| Compound | Space group | System | Method | Remark | Result |
|---|---|---|---|---|---|
| Tl2InTaS5 | Pc, #7 | 300 K | ML-r²SCAN | - | isotopically pure lattice thermal conductivity 0.54 W/(m K) |
| Au3In/Ge(111) interface | - | - | ML-r2SCAN with HSE06 band edges | this method failed a lab check | electron barrier 0.71 eV |
| Mg2GeS4 | I-42m | - | ML-r²SCAN | - | static permittivity 6.6 |
| In0.5625Ga0.4375As/Cd0.5625Mg0.4375S0.25Se0.75 on GaAs(001) | - | - | ML-HSE06 with spin–orbit coupling | this method failed a lab check | electron barrier from the first layer into the second 0.26 eV |
| Be8ZnC3 | Pm-3m | - | ML-r²SCAN | - | resistivity at 300 K 10.5 μΩ cm |
| silver tetrathioarsenate | Pmn21, #31 | (010) facet | ML-r²SCAN | - | ionization potential 5.72 eV |
| Ta–Si–Se glass (65 at.% Ta, 14 at.% Si and 21 at.% Se) | - | - | ML-r2SCAN+rVV10 | a learned potential made the glass | density 12.73 g/cm³ |
| LaZr2Ir9 | R-3m, #166 | - | ML-r²SCAN | - | bulk modulus 254 GPa |
| MoS2(0001) (P63/mmc)/HfZrO4(10-2) (P21) [ferroelectric hafnia (210)] | - | - | ML-r2SCAN+rVV10 with HSE06 band edges | - | valence offset (film less substrate) 1.56 eV |
| elemental tin | I41/amd, #141 | Al in dilute solid solution | ML-r²SCAN | - | heat of solution from its element 0.38 eV |
| HfZr3Ti3Ge9O32 | P1, #1 | V_{Hf} center | ML-r2SCAN with HSE06 band edges | further charges may be stable | transition level above valence band (0/-1) 1.88 eV |
| amorphous Al93Ge7 oxide | - | - | ML-r²SCAN | a learned potential made the glass | static dielectric constant 8.7 |
| NiPtSn | P63/mmc, #194 | (11-20) facet | ML-r²SCAN | - | work function 4.78 eV |
| K4In2O5 | P21/c, #14 | O_{i} center | ML-r2SCAN with HSE06 band edges | further charges may be stable | transition level above valence band (+1/0) 0.54 eV |
| Ba2TiS4 | P21/m, #11 | Te_{Ti} center | ML-r2SCAN+rVV10 with HSE06 band edges | further charges may be stable | transition level above valence band (0/-1) 2.39 eV |
| Ca4P6O19 | P-1, #2 | Cl_{O} center | ML-r2SCAN with HSE06 band edges | further charges may be stable | transition level above valence band (+1/0) 4.43 eV |
| MnCu2SiTe4P4S10 | P1, #1 | - | ML-HSEsol | - | predicted band gap 1.67 eV |
| SbW2F11 | Ibam | - | ML-r2SCAN+U | - | hole mass 9.4 m_e |
| Pb2Ta2S7 | C2/m, #12 | (100) facet | ML-r²SCAN | - | surface energy 0.12 J/m² |
| Pt3Te4 on GaN(000-1) | - | - | ML-r2SCAN with HSE06 band edges | this method failed a lab check | electron barrier 2.48 eV |
| NaY2PS2 | P-3m1, #164 | (0001) facet | ML-r2SCAN+rVV10 | - | ionization potential 2.52 eV |
| Nd2GaSb4 | P-4m2, #115 | - | ML-r2SCAN+rVV10 | - | plasma frequency 4.33 eV |
| Ce2Cu3Pt5 | Ibam, #72 | - | ML-r²SCAN | - | plasma frequency 2.33 eV |
| Na2Mg2S3 | P21/c, #14 | (11-2) facet | ML-r²SCAN | - | ionization potential 5.03 eV |
| LiCa2Y2AsS4 | C2/m | - | ML-TASK | - | predicted band gap 1.33 eV |
| Ni3SeO6 | R3, #146 | - | ML-r2SCAN+U and HSE06 | - | electronic permittivity 4.57 |
| amorphous Zn62Si20Sn18 oxynitride with 6% N | - | - | ML-r2SCAN with HSE06's shift | a learned potential made the glass; this method failed a lab check | predicted Tauc gap 2.81 eV |
| MnV5Cl12 | P21 | - | ML-r2SCAN+U+rVV10 | - | hole mass 23.3 m_e |
| amorphous Si52B40Y8 oxide | - | - | ML-r²SCAN | a learned potential made the glass | static dielectric constant 4.56 |
| Ni3CdC | Pm-3m, #221 | (110) facet | ML-GGA-PBEsol | - | work function 4.63 eV |
| GaAu3O6 | P63mc | - | ML-HSE06, on the structure from r2SCAN | - | electronic permittivity in HSE06 5.29 |
| Sr7Al14Zn15 | I4/mmm, #139 | - | ML-r²SCAN | - | bulk modulus 59 GPa |